silicon in Cmcm, No. 63, substitutional indium atom (In_{Si}), at the chemical potential limit most favorable to the defect; ML-r2SCAN with HSE06 band edges (remark: further charges may be stable); defect formation energy ΔHD,q (q = 0, EF = EV): 1.5 eV